# Predictions of a model fitted to DFT (not calculations)

We ran ML-DFT-r2SCAN on V₆GeAs (#200) and found that its bulk modulus B_0 is 203 GPa.